# Learned estimates of DFT results for known or invented materials (not simulated directly)

lithiophosphate-structured Li3PO4(010)/CuZn(110) interface by ML-r2SCAN+rVV10 (remark: this method failed a lab check) => work of separation 0.48 J m-2
tetragonal Hf2FeRhSb2 in I-42d by ML-r2SCAN (remark: without LO-TO splitting) => highest Γ-point phonon frequency 250 cm⁻¹
ML HfSe2/Mg(0001) by ML-r2SCAN+rVV10 => unrelaxed work of adhesion 0.55 J m-2
hexagonal AuGe in P6_3/mmc, Au_Ge + Ge_Au antisite pair, charge: 0 by ML-r2SCAN => antisite pair formation energy (nearby sites) 0.69 eV
Na2AuBi in I222 by ML-r2SCAN => heat of formation -0.41 eV/atom
tetragonal Na2Ag4PbBr4Cl4 in I4/mmm by ML-HSE06 => predicted E_gap 2.47 eV
orthorhombic ScAuZn2Al in Imm2 by ML-r2SCAN => intraband plasma frequency 5.79 eV
ScTaFe4 in F-43m, (110) surface by ML-r2SCAN => surface energy σ 2.58 J m-2
chalcopyrite AgInTe2, In-site Sn, under the most favorable growth conditions for the defect by ML-r2SCAN+rVV10 with HSE06 band edges (remark: further charges may be stable) => defect formation enthalpy with the Fermi energy at midgap 0.44 eV
tetragonal Y2Al5In3Sb10 in P-4m2, temperature: 300 by ML-r2SCAN => average lattice thermal conductivity κ_L at room temperature without isotope scattering (Boltzmann transport equation, r2SCAN) 3.9 W/m·K
Pnma SrSnO3(010) on Pnma LuF3(010) by ML-r2SCAN+rVV10 with HSE06 band edges => valence-band offset (SrSnO3 minus LuF3) 3.02 eV
monoclinic BeP2 in C2/c, P-site C by an ML model of the study of a defect (r2SCAN, against HSE06's band edges) (remark: further charges may be stable) => formation energy of the defect with the Fermi level at mid-gap, under growth conditions that favour it 1.70 eV
glassy Co–Y–Fe–B (51 at.% Co, 22 at.% Y, 9 at.% Fe and 18 at.% B) by ML-r2SCAN (remark: a learned potential made the glass) => formation energy E_f -0.07 eV/atom
BiNOF6 in Pa-3, S on F's site by ML-HSE06 (remark: further charges may be stable) => donor level (0/+) above E_v 2.77 eV
orthorhombic LiPr2Ir2 in Immm, neutral Ir vacancy defect, in the iridium-rich limit by ML-PBEsol => ΔE_f 1.50 eV
orthorhombic CaPuO3 in Pnma by ML-r2SCAN => electron effective mass m* 5.0 m_e
ML SnSe/Ta(111) by ML-r2SCAN+rVV10 with HSE06 band edges (remark: this method failed a lab check) => n-type Schottky barrier height 0.79 eV
orthorhombic NiCuTaSb2 in Pnma by ML-r2SCAN+rVV10 => predicted E_gap 0.00 eV
Si0.466B0.205N0.33:H glass (12 at.% H, 2.179 g/cm3) by ML-r2SCAN+rVV10 (remark: a learned potential made the glass) => formation energy E_f -0.41 eV/atom
CuGaO(AlO3) in Ccc2 by ML-r2SCAN => hole mass 6.2 m_e
monoclinic Pd3NiAu4 in C2 by ML-r2SCAN => predicted E_gap 0.00 eV
monolayer BiOCl on Co(10-10) by ML-r2SCAN+rVV10 with HSE06 band edges (remark: this method failed a lab check) => n-type Schottky barrier height -0.36 eV
Ru5Se4 in I4/m, (110) surface by ML-r2SCAN => E_ads(H) from r2SCAN 0.00 eV
orthorhombic TlCaZrF7 in Cmcm by an ML model of an optimally tuned hybrid with spin-orbit coupling => predicted E_gap 8.69 eV